Properties predicted by machine learning for real and hypothetical materials (not calculations)

| Compound | Symmetry | Theory | D_calc [g/cm3] |
|---|---|---|---|
| KHf2TeS3 | No. 160 | ML-r²SCAN | 5.56 |